These notes report only estimates from a machine-learned model of what the named methods would give, not calculations or measurements. Some random noise has been added.

Here the interfacial work of separation (both surfaces relaxed, impurity retained by the one that binds it more strongly) for an overlayer of Ag(001) on delafossite-type PdCoO2(01-12) with 0.30 ML of H at the buried interface (remark: this method has passed no lab check, and failed one on pairs that react) is given by ML-estimated r2SCAN+rVV10 as about 1.5 J/m².
Going by ML-estimated r2SCAN, the film-substrate work of separation (including relaxation, with the impurity remaining on the surface where it is more stable) for Pd(111) on KTaO3(110) (cubic perovskite structure) with 5.9e14 atoms/cm² of Ti trapped beneath the film (remark: not checked against measurements) should be 1.2 J/m2.
This section concerns the first-neighbour pair formed by Ni at a site normally held by Zn and the Ca_Zn substitutional defect in ZnSe (remark: all defects neutral), whose pairwise binding energy in ML-estimated HSE06 is 0.7 eV.
The ML-estimated HSE06 value of the pair stabilization energy (energy saved by combining two neutral defects into a neutral complex) for a single Al interstitial adjacent to substitutional C on the N site in AlN (P63mc) is 5.1 eV.
The ML-estimated r2SCAN value of the work of separation after relaxation for Os(0001) on VB(111) (CrB structure) with S at a dose of 4.8e14 cm^-2 where the two meet (remark: not checked against measurements) is 1.5 J/m2.
Based on ML-estimated r2SCAN, the work of separation (relaxed, with the impurity staying on whichever surface gives the lower energy) for the In(101)/β-gallia-type Al2O3(100) junction incorporating 2.3 atoms/nm² of O (remark: not checked against measurements) is estimated at about 0.30 J/m².
Next is interstitial Fe added to the vacancy-dopant cluster In3V in silicon (remark: all defects neutral), where ML-estimated HSE06 puts the stepwise interstitial binding energy at about 2.3 eV.
The relaxed separation energy per unit area obtained with ML-estimated r2SCAN+rVV10 for the Rh(111)/ZnO(10-10) (wurtzite structure) junction incorporating C at a coverage of 1/3 ML (remark: this method failed a lab check: a work of adhesion's change between two substrates) is about 1.7 J/m2.
Here the defect-defect binding energy for Bi on the S sublattice immediately neighbouring Cr at a site normally held by Mo in bulk 2H-MoS2 (remark: all defects neutral) is given by ML-estimated HSE06 as 0.52 eV.
ML-estimated HSE06 puts the pairwise binding energy for the Te vacancy in ZnTe (F-43m) after capturing interstitial vanadium (remark: all defects neutral) at about 1.6 eV.
